Estimates, from a fitted model

For each compound: ML-estimated thermal conductivity [W/(m K)]; ML-estimated bulk modulus [GPa]; ML-estimated maximum zone-centre phonon frequency [cm⁻¹]; ML-estimated enthalpy of formation ΔH_f [eV atom⁻¹]; ML-estimated mean atomic volume [Å³ per atom]
cubic LiMgS [#216] | 17.6 49.0 355 -1.32 17.56
ordered Hg0.25Cd0.75S | 2.50 59 306 -0.63 25.1
orthorhombic CsBiSeCl2 [#63] | 0.431 20.7 243 -1.27 33.7
Si3Ru | 13.6 166 455 -0.28 13.96
K0.5Na1.5ZrTeO6 | 2.88 125 838 -2.33 12.58
CoSbSe | 6.3 112 287 -0.37 18.25
monoclinic Ag5SnAs3 [#14] | 9.3 70 198 0.00 20.0
ZrMnAs | 5.5 119 294 -0.89 16.47
Tl3NbS3.7Se0.3 | 0.368 23.9 427 -0.68 27.8
LaSbCS2 | 1.60 45.3 1095 -1.04 23.0
Sn0.36Ge0.64Te [R3m] | 1.05 33.7 142 -0.27 28.9
Cs2NiO2 | 1.33 23.1 653 -1.34 26.6
Fe3AgSnS7 | 1.78 70 379 -0.51 19.17
neodymium diselenide | 3.15 74 208 -1.82 24.4
La3Ga5Bi3SbO19 | 1.28 113 791 -2.32 13.52
tetragonal CeOSbS2 [#129] | 0.96 71 466 -1.90 21.3
Cs2SiSe3 | 0.64 14.0 485 -1.22 36.8
Ca4GdB3Se10 | 1.00 40.9 773 -1.35 24.5
LiAlCr4S8 | 2.71 89 451 -1.07 17.60
NaGdAs4O12 | 3.17 74 938 -1.95 13.56
EuNb3Te10 | 1.09 44.2 240 -0.61 28.3
Li4ZrSi2 | 2.68 48.9 467 -0.40 17.06
Li3SbSe4 | 2.07 26.9 369 -0.86 24.3
Lu0.2In0.8Bi | 11.1 49.0 126 -0.23 29.4
Ta3Cr8CuSb3O28 | 5.8 204 840 -2.31 10.55
Y12Ir5Bi | 1.62 74 181 -0.71 25.5
Cu3O3.55Se0.45Ta | 1.21 93 737 -1.52 13.24
BaFeSiO4 | 2.05 87 994 -2.84 14.56
Cu3NbS3.94Se0.06 | 3.84 43.1 432 -0.71 20.4
MgSiN1.98B0.02Yb0.02O0.03 | 16.3 183 1021 -1.42 10.71
In1.72Li0.0052As0.2548S3 | 1.06 42.7 393 -0.63 23.3
Ca3Mg2CdSb2As2 | 1.43 44.6 272 -0.94 26.6